interface of ZnCdSe (56.25% Zn) with InAlP (6.25% In), coherently strained to (110)-oriented GaP by ML-HSE06 + spin-orbit coupling (remark: this method failed a lab check) => band offset CBM(In₀.₀₆₂₅Al₀.₉₃₇₅P) − CBM(Zn₀.₅₆₂₅Cd₀.₄₃₇₅Se) 0.21 eV
CoNiGe in Cm by ML-r²SCAN => ΔE_f -0.08 eV atom⁻¹
silicon channel with a Si₀.₈Pr₀.₂O₁.₉ dielectric by ML-r2SCAN with hybrid band edges (remark: a learned potential made the glass; this method failed a lab check; 4f levels left out) => band offset CBM(Si₀.₈Pr₀.₂O₁.₉) − CBM(Si) 2.55 eV
SrGa(BS3)F2 in P-62c by ML-r²SCAN => r2SCAN-BTE orientationally averaged lattice thermal conductivity at room temperature in the isotopically pure limit 1.18 W m-1 K-1
monoclinic Pt₅Si₄ in P2₁/m by ML-r2SCAN, quasi-harmonic to first order => α_V/3 at room temperature (r2SCAN) 9.0 ×10⁻⁶ K⁻¹
amorphous Sb67Mg33 oxynitride with 20% N by ML-r²SCAN (remark: a learned potential made the glass) => energy of formation (E_form) -1.73 eV atom⁻¹
orthorhombic SrPd₂Zn₄(001) surface in Pnma by ML-r²SCAN => vacuum work function 3.36 eV
CaEr5Ni2N6 in P4mm by ML-PBEsol => B_0 160 GPa